ML estimates for known or invented materials (not simulated directly):

Q: What does ML-r²SCAN+rVV10 give for Nb3VCo2PdSe12 in C2/m?
A: The formation energy is -0.73 eV per atom.

Q: What does ML-r²SCAN+rVV10 give for orthorhombic Cs6Li5AlAs2Te2Se2 in Pma2, #28?
A: The shear modulus is 11.9 GPa.